Estimates, from a fitted model

Columns: ML-estimated band gap energy [electron-volts]; ML-estimated polycrystalline Young's modulus [GPa]; ML-estimated dielectric constant ε_∞; ML-estimated enthalpy of formation [eV/atom]
Ru2Ta2O7: 0.97, 255, 8.0, -2.18
Zn5Mg3Te5S3: 2.74, 55, 5.8, -0.94
Br0.06Cl0.94KO3: 7.47, 21.5, 2.33, -0.83
HoSc0.95In0.05O3: 5.82, 227, 4.14, -3.89
Si0.97Hf0.03O2: 8.18, 98, 2.35, -3.17
NaLa0.6Al0.4SiSe4: 2.80, 38.0, 5.4, -1.23
K0.2Li2Rb0.8SbS3: 2.61, 28.9, 4.43, -1.10
SrZrP2Se8: 1.66, 35.1, 6.5, -0.88
FeBi0.85Sb0.15Se3O9: 2.51, 60, 4.36, -1.14
Bi6Cu3S10O: 0.68, 53, 13.0, -0.42
Mg3Cd3In2EuSe10: 2.26, 43.8, 5.7, -1.09
Al0.01Ge0.99Se: 1.18, 45.0, 14.0, -0.29
Ag0.2Li2.8DySb2 [#164]: 0.59, 78, 11.4, -0.86
La1.9B0.1S2O: 2.79, 95, 5.8, -2.91
Hg3Rb2Te4: 1.59, 25.4, 7.3, -0.57
Cd3Ni9Te5WO28: 2.85, 175, 4.41, -1.36